Estimates for ideal, clean interfaces

{"compound": "PdSi(111) (Pnma)/PtTe(0001) (R-3m) stack", "method": "ML-predicted r²SCAN+rVV10", "work of separation W_sep [J/m^2]": 1.11}
{"compound": "Pt(100) (Fm-3m)/Ti3B4(001) (Immm) stack", "method": "ML-predicted r²SCAN+rVV10", "work of separation W_sep [J/m^2]": 5.89}
{"compound": "NbN(10-12) (P-6m2)/CoPt(100) (P4/mmm) stack", "method": "ML-predicted r²SCAN+rVV10", "work of separation W_sep [J/m^2]": 4.33}
{"compound": "V3B4(001) (Immm)/Li(111) (Im-3m) stack", "method": "ML-predicted r²SCAN+rVV10", "work of separation W_sep [J/m^2]": 2.25}